Calculated results with some random noise added

approximate HSE06 gives aluminum substituting for hafnium paired with substitutional barium on the hafnium sublattice in monoclinic HfO2 (P21/c) (remark: the host may rearrange around Al_Hf–Ba_Hf(0); the host may rearrange around Ba_Hf(0)) a binding energy with pair and constituents neutral of 1.84 eV.

approximate HSE06 gives C substituting for N directly beside Ca on the Al sublattice in wurtzite AlN (P63mc) a ε(-1/-2) − E_V of 3.08 eV.